A fitted model's guesses for known or invented materials (not first-principles results).

[ML-DFT-r2SCAN] Fe12Pd4C3 (I4/mmm): saturation magnetisation μ_0M_s = 1.771 T
[ML-DFT-r2SCAN] Li6UPd12 (#148): saturation magnetisation μ_0M_s = 0.015 T